ML estimates (not calculations):

ML-r2SCAN meta-GGA run on Tl₂NiPd₃Se₆ (P-3m1) finished: r2SCAN-BTE orientationally averaged lattice thermal conductivity at 300 K in the isotopically pure limit = 1.42 W/mK
ML-r2SCAN meta-GGA run on Al (P63/mmc), dilute Mo solute finished: impurity solution energy relative to its pure element = -0.71 eV
an ML model of a dielectric-dependent hybrid + spin-orbit coupling run on PbSnO₃/PbHf₀.₅Ti₀.₅O₃ interface, (001) orientation, at the in-plane lattice constant of BiAlO₃ (remark: this method failed a lab check) finished: conduction band lineup (PbHf₀.₅Ti₀.₅O₃ measured from PbSnO₃) = 0.35 eV
ML-r2SCAN meta-GGA run on NbMoSn₂ (C2/m) finished: plasma frequency = 3.24 eV
ML-r2SCAN meta-GGA run on amorphous Ge₂₂As₂₈Se₅₀ (at.%) (remark: a learned potential made the glass) finished: static relative permittivity εr = 10.4
ML-HSE06 hybrid DFT run on Sr₃Mg₂Cu₂As₄ (P-3m1), calcium atom occupying a strontium lattice site (CaSr) (remark: further charges may be stable) finished: donor level (+1/0) above Ev = 0.01 eV
an ML model of a learned potential run on amorphous Sb65Ta35 oxide finished: density ρ = 5.25 g/cm³
ML-r2SCAN+rVV10 with HSE06 band edges run on Pnma LaGaO3(001) on Fm-3m BaTe(100) finished: valence band lineup (LaGaO₃ measured from BaTe) = -2.54 eV